Estimated by a model fitted to DFT

[estimated r2SCAN+rVV10] P63/mmc Re(10-10) on P4/mmm NbRu(110): ideal work of separation = 5.4 J m⁻²
[estimated r2SCAN+rVV10] CuPN2 (101) grown on magnesium fluoride (100): ideal work of separation = 0.9 J m⁻²
[estimated r2SCAN+rVV10] NbGa3 (001) grown on tantalum hemicarbide (0001): ideal work of separation = 4.8 J m⁻²
[estimated r2SCAN+rVV10] lead telluride (100) grown on gadolinium niobate (110): ideal work of separation = 0.6 J m⁻²